Crystal	Space group	Case	Method	Remark	Result
WSeF2	Pccn, no. 56	-	ML-HSE06	-	predicted bandgap energy 1.49 eV
NbMo2PWO14	I41md	-	ML-HSE06	-	predicted bandgap energy 2.55 eV
RbAl3GeP4(11-20) surface	P3m1, no. 156	-	ML-r2SCAN+rVV10	-	IP 4.45 eV
LaCO	C2/m	H on O's site, in the growth that favours it most	ML-r2SCAN with HSE06 band edges	further charges may be stable	formation energy for E_F in the middle of the band gap -0.51 eV
Cr30In5CBi18(10-10) surface	P-31m, no. 162	-	ML-PBEsol	-	γ_surf 0.67 J m-2
Ba3Ga8Ni4Pt	I4mm	-	ML-r2SCAN	-	B_0 64 GPa
Ir	Fm-3m, no. 225	Pd as a dilute alloying solute	ML-r2SCAN	-	solution energy relative to the elemental solute 0.63 eV
amorphous Cr28Te27Se29S16	-	-	ML-r2SCAN+rVV10	a learned potential made the glass	mass density 4.91 g/cm3
LaAuO3	C2/m	-	ML-r2SCAN, with HSE06's ε∞	-	static relative permittivity 13.5
NaAgGa2O4	I-4	-	ML-r2SCANh	without LO-TO splitting	highest optical phonon frequency at Γ 721 cm⁻¹
Tl2TeS2	I41md, no. 109	-	ML-r2SCAN+rVV10	-	hole effective mass 0.87 m_e
amorphous Ge59S41	-	-	ML-r2SCAN+D3	a learned potential made the glass	form. energy -0.09 eV per atom
interface of MgxZn1−xO (x = 0.25) with InxAl1−xN (x = 0.25), strained to In0.1875Al0.8125N (0001)	-	-	ML-HSE06 + spin-orbit coupling	this method failed a lab check	VBM of the first layer relative to the second layer 0.08 eV
TiMn6Al5	Immm, no. 71	-	ML-r2SCAN	-	predicted bandgap energy 0.00 eV
Ca2GeO4	Pnma, no. 62	-	ML-r2SCAN	-	Tr(κ_L)/3 of the isotopically pure material at room temperature (BTE, r2SCAN functional) 7.2 W/mK
TiN (100)/La4O4Se3 (100) interface	-	-	ML-r2SCAN+rVV10 with HSE06 band edges	this method failed a lab check	n-SBH 0.36 eV